# Values estimated by a neural network (not calculations)

ML-r2SCAN with HSE06 band edges run on WB2 on β-Ga2O3(100) (remark: this method failed a lab check) finished: n-type Schottky barrier = 0.27 eV
ML-r2SCAN with HSE06 band edges run on ReO3/c-BN(001) contact (remark: this method failed a lab check) finished: n-type Schottky barrier = 4.28 eV
ML-r2SCAN with HSE06 band edges run on CaAl2 on InGaAs2(110) (remark: this method failed a lab check) finished: n-type Schottky barrier = -0.22 eV
ML-r2SCAN with HSE06 band edges run on ZrB2/Si(111) contact (remark: this method failed a lab check) finished: n-type Schottky barrier = 0.41 eV
ML-r2SCAN with HSE06 band edges run on NbCrN/AlN(10-10) contact (remark: this method failed a lab check) finished: n-type Schottky barrier = 2.77 eV
ML-r2SCAN with HSE06 band edges run on Pd2Ga/SiGe(110) contact (remark: this method failed a lab check) finished: n-type Schottky barrier = 0.73 eV
ML-r2SCAN with HSE06 band edges run on TiRe on AlGaN2(10-10) (remark: this method failed a lab check) finished: n-type Schottky barrier = 1.46 eV
ML-r2SCAN with HSE06 band edges run on Zr5Si3/Ge(111) contact (remark: this method failed a lab check) finished: n-type Schottky barrier = 0.52 eV
ML-r2SCAN with HSE06 band edges run on Au2Ga/BeTe(001) contact (remark: this method failed a lab check) finished: n-type Schottky barrier = 1.76 eV
ML-r2SCAN with HSE06 band edges run on Sc3Si5/6H-SiC(000-1) contact (remark: this method failed a lab check) finished: n-type Schottky barrier = 0.86 eV
ML-r2SCAN with HSE06 band edges run on Er5Si3/Si(100) contact, with segregated Ga (remark: this method failed a lab check; 4f levels left out) finished: n-type Schottky barrier = 0.24 eV
ML-r2SCAN with HSE06 band edges run on GdB2 on AlN(0001) (remark: this method failed a lab check; 4f levels left out) finished: n-type Schottky barrier = 2.72 eV
ML-r2SCAN with HSE06 band edges run on ScNi2Ga/AlGaSb2(001) contact (remark: this method failed a lab check) finished: n-type Schottky barrier = 0.24 eV
ML-r2SCAN with HSE06 band edges run on ErBi on AlP(110) (remark: this method failed a lab check; 4f levels left out) finished: n-type Schottky barrier = 0.68 eV
ML-r2SCAN with HSE06 band edges run on V5Si3/4H-SiC(000-1) contact (remark: this method failed a lab check) finished: n-type Schottky barrier = 1.50 eV
ML-r2SCAN with HSE06 band edges run on TiAl/3C-SiC(100) contact (remark: this method failed a lab check) finished: n-type Schottky barrier = 0.26 eV
ML-r2SCAN with HSE06 band edges run on VPt2/Ga2AsSb(001) contact (remark: this method failed a lab check) finished: n-type Schottky barrier = 0.21 eV
ML-r2SCAN with HSE06 band edges run on CrB on Ge(111) (remark: this method failed a lab check) finished: n-type Schottky barrier = 0.61 eV
ML-r2SCAN with HSE06 band edges run on V3Ge/Si(110) contact (remark: this method failed a lab check) finished: n-type Schottky barrier = 0.41 eV
ML-r2SCAN with HSE06 band edges run on Zr2Rh/AlSb(001) contact (remark: this method failed a lab check) finished: n-type Schottky barrier = 0.86 eV
ML-r2SCAN with HSE06 band edges run on WRh3/6H-SiC(0001) contact (remark: this method failed a lab check) finished: n-type Schottky barrier = 1.62 eV
ML-r2SCAN with HSE06 band edges run on AuGa/InGaP2(110) contact (remark: this method failed a lab check) finished: n-type Schottky barrier = 1.03 eV
ML-r2SCAN with HSE06 band edges run on ZrMo2/F-terminated diamond(110) contact (remark: this method failed a lab check) finished: n-type Schottky barrier = 0.91 eV
ML-r2SCAN with HSE06 band edges run on TaB/GaP(110) contact (remark: this method failed a lab check) finished: n-type Schottky barrier = 1.10 eV